Estimates for ideal, clean interfaces

{"compound": "cubic LiCl(100)/cubic Rb2Te(111) interface", "method": "estimated r2SCAN+rVV10", "work of separation W_sep [J/m^2]": 0.2}
{"compound": "Fm-3m RbH(100) on P42/mnm SnO2(100)", "method": "estimated r2SCAN+rVV10", "work of separation W_sep [J/m^2]": 0.5}